Crystal	Method	Remark	Work of separation [J/m²]
P63/mmc Ti2AlN(0001) on Pm-3m PbTiO3(100)	ML-r²SCAN+rVV10	this method failed a lab check	3.54
Lu$_{2}$SiO$_{5}$(11$\bar{1}$) [C2/c] on TiAl$_{3}$(101) [I4/mmm]	ML-r²SCAN+rVV10	this method failed a lab check	1.69
Bi$_{2}$O$_{3}$(010) [P2$_{1}$/c] on SiO$_{2}$(001) [P4$_{1}$2$_{1}$2]	ML-r²SCAN+rVV10	this method failed a lab check	1.77
P42/mnm IrO2(110) on Cmcm InBr(110)	ML-r²SCAN+rVV10	this method failed a lab check	1.60
I4122 CdAs2(100) on Im-3m W(110)	ML-r²SCAN+rVV10	this method failed a lab check	2.71
SrMg(110) [Pm$\bar{3}$m] on Ag(110) [Fm$\bar{3}$m]	ML-r²SCAN+rVV10	this method failed a lab check	1.85
NaI(100) [Fm$\bar{3}$m] on SrTiO$_{3}$(110) [Pm$\bar{3}$m]	ML-r²SCAN+rVV10	this method failed a lab check	0.47
TiIr$_{3}$(100) [Pm$\bar{3}$m] on CaO(100) [Fm$\bar{3}$m]	ML-r²SCAN+rVV10	this method failed a lab check	1.34
Fm-3m ZrC(100) on F-43m TiPtSn(100)	ML-r²SCAN+rVV10	this method failed a lab check	1.99
P4/mbm Hf3Ge2(100) on Cmc21 WP2(111)	ML-r²SCAN+rVV10	this method failed a lab check	3.52
WC(10$\bar{1}$0) [P$\bar{6}$m2] on PmPo(100) [Fm$\bar{3}$m]	ML-r²SCAN+rVV10	this method failed a lab check	2.32
LaPt$_{2}$(111) [Fd$\bar{3}$m] on W(111) [Im$\bar{3}$m], coincidence cell 4	ML-r²SCAN+rVV10	this method failed a lab check	3.79
Fm-3m TiN(100) on P42/mnm SnO2(100)	ML-r²SCAN+rVV10	this method failed a lab check	2.06
AlAs(110) [F$\bar{4}$3m] on SnO(001) [P4/nmm]	ML-r²SCAN+rVV10	this method failed a lab check	0.42
ZrTe$_{2}$(0001) [P$\bar{3}$m1] on W(100) [Im$\bar{3}$m], coincidence cell 3	ML-r²SCAN+rVV10	this method failed a lab check	1.89
P21 Te2O5(001) on I4/mmm Cs2HgO2(101)	ML-r²SCAN+rVV10	this method failed a lab check	0.45
Y$_{2}$C(10$\bar{1}$4) [R$\bar{3}$m] on ZrB$_{2}$(10$\bar{1}$1) [P6/mmm]	ML-r²SCAN+rVV10	this method failed a lab check	2.59
TiSi$_{2}$(021) [Cmcm] on YScO$_{3}$(001) [Pnma]	ML-r²SCAN+rVV10	this method failed a lab check	1.60
VN(100) [Fm$\bar{3}$m] on SrSn(010) [Cmcm], coincidence cell 2	ML-r²SCAN+rVV10	this method failed a lab check	0.94
Sb$_{2}$TeSe$_{2}$(0001) [R3m] on SrZrO$_{3}$(100) [Pm$\bar{3}$m]	ML-r²SCAN+rVV10	this method failed a lab check	0.42
Mo$_{3}$Ge(111) [Pm$\bar{3}$n] on InP(111)B [F$\bar{4}$3m]	ML-r²SCAN+rVV10	this method failed a lab check	3.72
LuMg(100) [Pm$\bar{3}$m] on Ti$_{5}$Si$_{4}$(001) [P4$_{1}$2$_{1}$2]	ML-r²SCAN+rVV10	this method failed a lab check	3.14
HfO$_{2}$(110) [Fm$\bar{3}$m] on CrO$_{2}$(110) [P4$_{2}$/mnm]	ML-r²SCAN+rVV10	this method failed a lab check	1.74
Im-3m Li(100) on Cmc21 K2Se3(110), fit 3	ML-r²SCAN+rVV10	this method failed a lab check	1.78
TaO$_{2}$(100) [P4$_{2}$/mnm] on BaNb$_{2}$O$_{6}$(010) [C222$_{1}$]	ML-r²SCAN+rVV10	this method failed a lab check	1.47
PtSe$_{2}$(0001) [P$\bar{3}$m1] on Cu$_{2}$GeTe$_{3}$(010) [Imm2]	ML-r²SCAN+rVV10	this method failed a lab check	0.27
I-42m NiSi3P4(102) on Pmn21 Cu3PSe4(010)	ML-r²SCAN+rVV10	this method failed a lab check	0.90
NbN(10$\bar{1}$2) [P$\bar{6}$m2] on HfRu(110) [Pm$\bar{3}$m]	ML-r²SCAN+rVV10	this method failed a lab check	4.22
P63/mmc Ru(0001) on Pnma BeAl2O4(100)	ML-r²SCAN+rVV10	this method failed a lab check	1.84
CsAgO(101) [I4/m] on Mg$_{2}$NF(001) [I4$_{1}$/amd], coincidence cell 2	ML-r²SCAN+rVV10	this method failed a lab check	0.51
Nb$_{3}$Si(100) [P4$_{2}$/n] on Li(110) [Im$\bar{3}$m]	ML-r²SCAN+rVV10	this method failed a lab check	2.08
YNiSb(110) [F$\bar{4}$3m] on BaMg$_{2}$As$_{2}$(0001) [P$\bar{3}$m1]	ML-r²SCAN+rVV10	this method failed a lab check	1.31